{"compound": "stack of two Ta₃FeS₈ monolayers", "method": "ML-r2SCAN+rVV10", "remark": "this method failed a lab check", "separation work [J/m²]": 0.334}
{"compound": "Al₀.₈₁₂₅Ga₀.₁₈₇₅Sb/In₀.₁₈₇₅Al₀.₇₅Ga₀.₀₆₂₅As₀.₈₁₂₅Sb₀.₁₈₇₅ heterostructure, strained to InAs (001)", "method": "ML-HSE06 + SOC", "remark": "this method failed a lab check", "conduction band offset Ec(In₀.₁₈₇₅Al₀.₇₅Ga₀.₀₆₂₅As₀.₈₁₂₅Sb₀.₁₈₇₅) − Ec(Al₀.₈₁₂₅Ga₀.₁₈₇₅Sb) [eV]": -0.42}
{"compound": "LiZn2AlTe4", "space_group": "I-42m", "method": "ML-QSGW", "predicted electronic band gap [eV]": 3.46}
{"compound": "Bi₃SbTeSe₃S₄", "space_group": "Cm, No. 8", "method": "ML-HSE06", "predicted electronic band gap [eV]": 1.05}
{"compound": "stack of two CaHCl monolayers", "method": "ML-r2SCAN+rVV10", "remark": "this method failed a lab check", "separation work [J/m²]": 0.363}
{"compound": "Y21Ho7Mn10Ir30", "space_group": "R-3m", "method": "ML-r2SCAN", "plasma energy [eV]": 1.86}
{"compound": "film of Re₃Pd on ZrO₂", "method": "ML-r2SCAN", "remark": "a learned potential made the glass; this method failed a lab check", "effective work function [eV]": 4.37}
{"compound": "VAl3", "space_group": "I4/mmm", "system": "(110) surface", "method": "ML-r2SCAN", "work function Φ [eV]": 4.09}
{"compound": "PbK₂F₄", "space_group": "P2₁/c, No. 14", "method": "ML-HSE06", "predicted electronic band gap [eV]": 5.56}
{"compound": "Si₁₇As₃₂Se₅₁ glass", "method": "ML-r2SCAN with HSE06's shift", "remark": "a learned potential made the glass; this method failed a lab check", "predicted optical band gap Eg from the Tauc plot [eV]": 1.78}
{"compound": "Al₀.₃₇₅Ga₀.₆₂₅As/ZnSe₀.₅Te₀.₅ heterostructure, strained to MgS (001)", "method": "ML-HSE06 + SOC", "remark": "this method failed a lab check", "conduction band offset Ec(ZnSe₀.₅Te₀.₅) − Ec(Al₀.₃₇₅Ga₀.₆₂₅As) [eV]": 0.09}
{"compound": "Au₃FeO₆", "space_group": "R3m, No. 160", "system": "(112̄0) surface", "method": "ML-r2SCAN", "surface energy per unit area [J/m²]": 0.85}
{"compound": "MgPd₃", "space_group": "Pnma, No. 62", "system": "Pd_Mg–Mg_Pd double antisite, charge: 0", "method": "ML-r2SCAN", "formation energy of a pair of neighbouring anti-site defects [eV]": 1.00}
{"compound": "C14H19NO4", "space_group": "P-1", "method": "ML-r2SCAN+rVV10", "shear modulus G [GPa]": 5.8}
{"compound": "RbH₃P₂O₆", "space_group": "P1̄, No. 2", "method": "ML-r2SCAN", "static εr": 5.63}
{"compound": "Na5As2AuS2", "space_group": "C2/m", "method": "ML-rev-vdW-DF2", "predicted electronic band gap [eV]": 0.40}